Estimates for ideal, clean interfaces

At the ML-r2SCAN+rVV10 level, ScAs(100) deposited on Mo2N(001) shows a work of separation of 2.03 J/m². According to ML-r2SCAN+rVV10, Mg2NF(001) deposited on rhombohedral CuAlO2(01-12) has a work of separation of 1.37 J/m². At the ML-r2SCAN+rVV10 level, SiSe2(010) deposited on AlGaAs2(100) [zincblende (110)] shows a work of separation of 0.2 J/m². According to ML-r2SCAN+rVV10, ScSb(100) deposited on ThCl4(001) (remark: this method failed a lab check: work of separation) has a work of separation of 0.32 J/m². According to ML-r2SCAN+rVV10, Nb2C(100) deposited on NaLuS2(0001) (remark: this method failed a lab check: work of separation) has a work of separation of 1.27 J/m². According to ML-r2SCAN+rVV10, Ag(111) deposited on CoGe2(201) has a work of separation of 1.86 J/m². According to ML-r2SCAN+rVV10, Na(110) on a WSi-ended W5Si3(110) substrate (remark: this method has passed no lab check, and failed one on pairs that react) has a work of separation of 1.5 J/m². According to ML-r2SCAN+rVV10, Ce(001) on a LaOCl(001) substrate (remark: this method failed a lab check: a work of adhesion's change between two substrates) has a work of separation of 0.77 J/m². According to ML-r2SCAN+rVV10, Pd4Se(001) deposited on AlAs(110) (remark: this method failed a lab check: work of separation) has a work of separation of 2.56 J/m². According to ML-r2SCAN+rVV10, Pd(111) deposited on MoSi2(101) has a work of separation of 4.41 J/m². At the ML-r2SCAN+rVV10 level, Fm-3m LiBr(100) on Cmce BaB2Se6(001) shows a work of separation of 0.22 J/m². According to ML-r2SCAN+rVV10, C2/m Pt3Si(10-1) on Pm-3m KMgH3(110) (remark: this method failed a lab check: work of separation) has a work of separation of 1.48 J/m². According to ML-r2SCAN+rVV10, Ta3B2(110) deposited on AuSn4(001) has a work of separation of 3.06 J/m². At the ML-r2SCAN+rVV10 level, NbAs(101) deposited on Cr(100) shows a work of separation of 3.12 J/m². At the ML-r2SCAN+rVV10 level, P6/mmm TaB2(10-11) on R-3m KErTe2(0001) (remark: this method failed a lab check: work of separation) shows a work of separation of 0.33 J/m². According to ML-r2SCAN+rVV10, VH2(110) deposited on hexagonal CdS(10-10) (remark: this method failed a lab check: work of separation) has a work of separation of 1.21 J/m².